Surrogate-model predictions

β′-NbRu(101) on a tetragonal Si₃Ge(112) [diamond structure (110)] substrate / ML-predicted r2SCAN+rVV10 (remark: this method failed a lab check: work of separation) / work of separation: 3.89 J/m²